# Neural-network predictions for real and hypothetical materials (not simulated directly)

PtCu₂Au₈ (No. 12) | ML-r2SCAN | vm 1.40 km s⁻¹
Be₃AsN (No. 221) | ML-r2SCAN | index of refraction (n) 3.11